Surrogate-model predictions

At the surrogate HSE level, Si on C's site next to interstitial Ni in C [Fd-3m] shows an association energy (energy released on pairing) for Fermi energy at the valence band edge of 0.16 eV.
At the surrogate HSE level, the (Fe_Hf + Ba_Hf) complex in monoclinic hafnium(IV) oxide [P2₁/c, monoclinic] shows an association energy (energy released on pairing) for Fermi energy at the conduction band edge of -0.45 eV.
According to ML-estimated HSE, the (Be_Si + B_Si) complex in α-quartz silicon(IV) oxide has an association energy (energy released on pairing) for neutral defects of 1.76 eV.
At the surrogate HSE level, the vanadium interstitial adjacent to the Co interstitial in c-elemental silicon shows an association energy (energy released on pairing) for Coᵢ× + vanadiumᵢ× -> (Coᵢ–vanadiumᵢ)× of 0.93 eV.
According to ML-estimated HSE, the (Cuᵢ + Zn_C) complex in 4H-carborundum has an association energy (energy released on pairing) for Fermi energy at the conduction band edge of 0.78 eV.
At the surrogate HSE level, the (Hf_Ga + Ca_Ga) complex in hexagonal gallium mononitride shows an association energy (energy released on pairing) for neutral defects of 3.28 eV.
According to surrogate HSE, the (V_Ga + Cd_Ga) complex in beta-gallium sesquioxide has an association energy (energy released on pairing) for Fermi energy at mid-gap of -0.29 eV.
According to surrogate HSE, the (Cuᵢ + Cl_As) complex in ZB gallium monoarsenide has an association energy (energy released on pairing) for Cl_As× + Cuᵢ′ -> (Cl_As–Cuᵢ)′ of 0.82 eV.
According to ML-predicted HSE, the (V_Al + B_Al) complex in corundum (aluminum(III) oxide) has an association energy (energy released on pairing) for B_Al• + V_Al•• -> (B_Al–V_Al)••• of 0.38 eV.
According to ML-HSE, the (Oᵢ + S_N) complex in wurtzite aluminium nitride [P6₃mc, hexagonal] has an association energy (energy released on pairing) for S_N• + Oᵢ′′ -> (S_N–Oᵢ)′ of 1.43 eV.